Machine-learning estimates, not calculations

Crystal  Method  Remark  Result
NbAs2(001) [C2/m] on WB2(0001) [P6_3/mmc]  ML-r2SCAN+rVV10  -  work of interfacial separation 4.22 J m⁻²
CaAg(111) [Cmcm] on CuBSe2(110) [I-42d]  ML-r2SCAN+rVV10  this method failed a lab check: work of separation  work of interfacial separation 1.09 J m⁻²
La2Pd2O5(110) [P4_2/m] on BaNiO3(10-10) [P6_3/mmc]  ML-r2SCAN+rVV10  -  work of interfacial separation 1.3 J m⁻²
Mo(110) [Im-3m] on PtF4(110) [Fdd2]  ML-r2SCAN+rVV10  this method failed a lab check: work of separation  work of interfacial separation 4.28 J m⁻²
BaPd(010) [Cmcm] on NbO(100) [Pm-3m]  ML-r2SCAN+rVV10  -  work of interfacial separation 1.07 J m⁻²
P-6m2 ZrTe(11-20) on Pmmn Cu3Ge(001)  ML-r2SCAN+rVV10  -  work of interfacial separation 1.51 J m⁻²
LaSb(100) [Fm-3m] on Rb2S(110) [Fm-3m]  ML-r2SCAN+rVV10  this method failed a lab check: work of separation  work of interfacial separation 0.51 J m⁻²
LuRh2(111) [Fd-3m] on NiTe2(0001) [P-3m1]  ML-r2SCAN+rVV10  -  work of interfacial separation 2.29 J m⁻²
Cu3Au(111)/Mo-terminated SrMoO3(001) (cubic perovskite structure) interface  ML-r2SCAN+rVV10  this method has passed no lab check, and failed one on pairs that react  work of separation (WoS) 1.63 J m⁻²
Ta5B6(010) [Cmmm] on Rb2SnCl6(100) [Fm-3m]  ML-r2SCAN+rVV10  this method failed a lab check: work of separation  work of interfacial separation 0.45 J m⁻²
Nb2Se(100) [C2/m] on Ti3B4(001) [Immm]  ML-r2SCAN+rVV10  -  work of interfacial separation 2.69 J m⁻²
TiIr3(111) [Pm-3m] on CoPt(001) [P4/mmm]  ML-r2SCAN+rVV10  -  work of interfacial separation 4.9 J m⁻²
YZn(100) [Pm-3m] on YGe3(021) [Cmcm]  ML-r2SCAN+rVV10  -  work of interfacial separation 2.69 J m⁻²
Sc(0001)/CaWO4(112) (scheelite structure) interface  ML-r2SCAN+rVV10  this method failed a lab check: a work of adhesion's change between two substrates  work of separation (WoS) 2.4 J m⁻²
CaGa4O7(100) [C2/c] on Al4CO4(010) [Cmc2_1]  ML-r2SCAN+rVV10  -  work of interfacial separation 1.89 J m⁻²
Li3P(0001) [P6_3/mmc] on Ba2Bi2O5(10-1) [P2_1/c]  ML-r2SCAN+rVV10  -  work of interfacial separation 0.93 J m⁻²